All results below come from a machine-learned surrogate that estimates what the named method would give; none is a calculation or measurement. Some random noise has been added.

The table lists the ML-HSE06 neutral complex binding energy for Ge containing substitutional Be and Mn occupying one Ge site as nearest neighbours as 0.06 eV.
The table lists the ML-HSE06 pair binding strength (energy by which the neutral pair lies below its separate neutral constituents) for one Cu atom in an interstitial position with substitutional Br on the Ge site as its nearest neighbour in SiGe (F-43m) as 2.1 eV.
For reference, the ML-HSE06 neutral-pair binding energy (positive when the pair is more stable than its separate neutral parts) for S on the Si sublattice and Ba at a site normally held by Si side by side in SiGe, ordered as zinc blende (the real alloy is random) is 1.4 eV.
In the ML-HSE06 description of one As atom in place of a host Si atom next to the Ta_Si substitutional defect in SiGe (remark: all defects neutral), the pairwise binding energy is 0.6 eV.
System: a single Cr atom replacing Ge and an extra F atom between lattice sites on neighbouring sites in Ge; functional: ML-HSE06; pair dissociation energy (energy needed to split the neutral pair into isolated neutral defects): 1.76 eV.
Applied to a single As2InV defect in Ge, ML-HSE06 gives the total binding energy (neutral cluster relative to all its separate neutral parts, positive if bound) as 4.51 eV.
